Estimated by a model fitted to DFT

L12 ThRh<sub>3</sub>(100) on a cubic AlAs(100) substrate
functional: surrogate r2SCAN+rVV10
remark: this method failed a lab check: work of separation
interface separation energy: 4.2 J/m²